(001) GeSr2 surface in Pnma; ML-r²SCAN+rVV10; ionization potential (IP): 2.45 eV
(310) GeHfO6Sr2 surface in I4/m; ML-r2SCAN meta-GGA; ionization potential (IP): 5.97 eV
C5O4 in I-43m, (110) surface; ML-r2SCAN meta-GGA; ionization potential (IP): 7.71 eV
Sr7ZnRh12O24Se2 in R3m, (11-20) surface; ML-r2SCAN meta-GGA; ionization potential (IP): 3.52 eV
(110) GeN2Zn surface in Pna2_1; ML-r²SCAN+rVV10; ionization potential (IP): 5.43 eV
(100) InIrMg2O8Te surface in C2; ML-r2SCAN meta-GGA; ionization potential (IP): 4.76 eV
(11-1) CaGa4O7 surface in C2/c; ML-r2SCAN meta-GGA; ionization potential (IP): 6.39 eV
(112) Al2SnTe surface in P-4m2; ML-r2SCAN meta-GGA; ionization potential (IP): 4.83 eV
(010) O4PbTi surface in Cmmm; ML-r²SCAN+U; ionization potential (IP): 7.58 eV
(100) CuFeS4Si surface in I-4; ML-r²SCAN+rVV10; ionization potential (IP): 6.11 eV
(001) BiBrI2 surface in P2_1/m; ML-r²SCAN+rVV10; ionization potential (IP): 6.88 eV
(100) BBaCuO5Sc surface in P4bm; ML-r2SCAN meta-GGA; ionization potential (IP): 5.73 eV
(001) Ag2CdS4Sn surface in P-42m; ML-r2SCAN meta-GGA; ionization potential (IP): 5.50 eV
CsAl(ZrN2)2 in P-4n2, (100) surface; ML-r2SCAN meta-GGA; ionization potential (IP): 2.79 eV
(1-10) HgMg3O8Sr4 surface in P-1; ML-r2SCAN meta-GGA; ionization potential (IP): 4.02 eV
SmNb3O9 in P21, (102) surface; ML-DFT (PBEsol) (remark: 4f levels left out); ionization potential (IP): 6.79 eV